Estimated by a model fitted to DFT

ML-estimated HSE06 run on α-quartz SiO2, P_O-Sr_Si pair (remark: shallow levels aren't counted) finished: E_C − ε(+3/+2) = 6.72 eV
surrogate HSE06 run on β-Ga2O3, Mn_Ga-P_O pair (remark: shallow levels aren't counted) finished: 0/-1 transition level relative to the CBM (downward) = 1.28 eV
ML-predicted HSE06 run on rutile TiO2, Ge on the Ti site next to a S atom occupying an O site (remark: shallow levels aren't counted) finished: depth of the +6/+4 level below the CBM = 2.22 eV
ML-predicted HSE06 run on rutile GeO2 (P42/mnm), Hf on the Ge sublattice directly beside As at a site normally held by O (remark: shallow levels aren't counted) finished: ε(+6/+5) measured down from the conduction band edge = 3.6 eV
estimated HSE06 run on wurtzite GaN (P63mc), complex of a Li atom occupying a Ga site and a N atom at an interstitial site (remark: shallow levels aren't counted) finished: transition level below conduction band (+1/0) = 1.81 eV
estimated HSE06 run on bixbyite In2O3, substitutional Y on the In sublattice paired with a vacant In site (remark: shallow levels aren't counted) finished: ε(+2/+1) measured down from the conduction band edge = 2.03 eV
ML-estimated HSE06 run on α-Al2O3 (R-3c), Si-on-O substitution immediately neighbouring Ge at a site normally held by Al (remark: shallow levels aren't counted) finished: distance of the +1/0 level below the conduction band = 4.67 eV
ML-estimated HSE06 run on monoclinic ZrO2 (P21/c), first-neighbour pair formed by the Li_i defect and Si on the O sublattice (remark: shallow levels aren't counted) finished: charge transition level (+3/+1) below the conduction band minimum = 2.49 eV